Machine-learning estimates, not calculations

chromium dioxide (100) [P4_2/mnm]/vanadium nitride (100) [Fm-3m] interface by surrogate r2SCAN+rVV10 => W_sep 2.38 J/m²